Surrogate-model predictions for known or invented materials (not calculations):

We ran ML-r²SCAN on Hf2TaGe6 (I41/amd) and found that its reflectance at 450 nm is 57 %.
We ran ML-r²SCAN on Ga5MnZr (P4/mmm) and found that its reflectance at 450 nm is 54 %.
We ran ML-r2SCAN+rVV10 on Cu2AsF (P21) and found that its reflectance at 450 nm is 42 %.
When ZrTa2Zn (F-43m) is calculated with ML-r²SCAN, the reflectance at 450 nm is 50 %.